Approximate values from a learned model

When AlSnBiIr (space group Immm) is calculated with ML-r²SCAN, the absorption cross section per unit volume of a small sphere in water from 700 to 1350 nm is 4.32 μm²/μm³. When BaRh4As12 (space group Im-3) is calculated with ML-r2SCAN+rVV10, the absorption cross section per unit volume of a small sphere in water from 700 to 1350 nm is 4.21 μm²/μm³.